Estimates, from a fitted model

Each compound, then its ML-estimated energy of formation [eV/atom]
AuS₂, -0.02
Ni₂Sn₃, -0.25
Tb4As3, -1.5
Co2F5, -2.2
Si₇Co₃, -0.32
Y₃P, -0.9
NbN0.901C0.159, -1.1
InClO, -1.7
PdHf₃F₁₄, -3.5
ErSb₄, -0.46
TiH₂O, -1.3
InH3, 0.33
Zn₂Pt, -0.46
MgNaS₂ (#166), -1.4
MoCs₂Br₆, -1.4
SrPtCl6, -1.4
Co₂ZnTa₆O₁₉, -2.7
CuSb, -0.03
AsSr, -1.2
Nb₀.₉P₀.₁O₁.₀₆, -2.3
Ca₂Te₂MoC₃O₁₆, -1.9
TbNa₂B₃Cl₂O₁₄, -1.7
Re₂BeLiRb₄H₂₁, -0.23
Pt₁₇Gd₂, -0.37